Surrogate-model predictions

{"compound": "o-HfO2", "space_group": "Pca2_1, orthorhombic", "system": "La substituting for Hf paired with an interstitial Be atom", "method": "ML-HSE06", "remark": "shallow levels aren't counted", "ε(+2/+1) − E_v [eV]": 0.45}